Values estimated by a neural network for known or invented materials.

- Al₈In₈Se₃S₂₁ [No. 81]: ML-r²SCANh, of the electrons alone, at long wavelengths optical index n 2.22
- TaNb₂Sn [No. 131]: ML-r2SCAN meta-GGA ħω_p,min 3.33 eV
- IrPt₂Zn₄ [No. 139]: ML-r2SCAN meta-GGA (remark: probably metallic, and in good metals electrons carry most of the heat) minimum phonon thermal conductivity 0.809 W/m-K
- Pd2VSb [P4/mmm]: ML-r2SCAN meta-GGA absorption cross section per unit volume of a small sphere in water from 700 to 1350 nm 4.33 μm²/μm³